Surrogate-model predictions

ML-DFT-HSE06 run on rhombohedral AlLaO3, Ba_La–Sr_La finished: Eb (Ba_La^{×} + Sr_La^{×} ⇌ (Ba_La–Sr_La)^{×}, positive if bound) = 0.41 eV
surrogate DFT-HSE06 run on C (space group Fd-3m), P on C's site next to interstitial H finished: Eb (P_C^{•} + H_i′ ⇌ (P_C–H_i)^{×}, positive if bound) = 1.49 eV